Surrogate-model predictions

Within ML-estimated r2SCAN+rVV10, P6₃/mmc titanium aluminum carbide 312 (0001) deposited on 6H silicon carbide (0001)A (remark: this method failed a lab check: work of separation) is found to have a work of separation of 5.2 J/m².
P4̄2₁m barium trisulfide (101) deposited on P3₁21 selenium(101̄0) was studied in ML-estimated r2SCAN+rVV10, where its work of separation equals 0.3 J/m².
Fm3̄m niobium carbide (100) deposited on Fm3̄m lead(111) was studied in ML-estimated r2SCAN+rVV10, where its work of separation equals 1 J/m².
Within ML-estimated r2SCAN+rVV10, Fm-3m Ag(100) on P-6m2 WN(10-12) is found to have a work of separation of 3.1 J/m².
Within ML-estimated r2SCAN+rVV10, Im3̄m tungsten(100) deposited on Pbcn dimolybdenum carbide (111) is found to have a work of separation of 5.5 J/m².
Within ML-estimated r2SCAN+rVV10, Fd3̄m dititanium carbide (110) deposited on I4₁/amd tin(100) is found to have a work of separation of 3.4 J/m².
Within ML-estimated r2SCAN+rVV10, P4/mmm CuAu(001) on Fm-3m Ir(100) is found to have a work of separation of 4.7 J/m².
Within ML-estimated r2SCAN+rVV10, P2/c YTaO4(010) on Pmn21 Ag3PSe4(010) is found to have a work of separation of 0.5 J/m².